Predictions of a model fitted to DFT for real and hypothetical materials (not first-principles results)

At the ML-r²SCAN level, a (110) slab of In4Ru in Im-3m shows a work function φ of 3.94 eV.
At the ML-PBEsol with spin–orbit coupling level, NiTiB3 in Cmcm shows a room-temperature resistivity of 18.3 μΩ·cm.
At the ML-r²SCAN level, amorphous Ge63Zr19Ba18 oxide (remark: a learned potential made the glass) shows an εs of 10.8.
According to ML-DD-r2SCANH with spin-orbit coupling, CaLiKS2 in I-4m2 has a predicted E_gap of 5.26 eV.